Within ML-HSE06, amorphous Sb7Si11Te70Se12 (remark: a learned potential made the glass) is found to have a predicted band gap (tail states excluded) of 1.38 eV.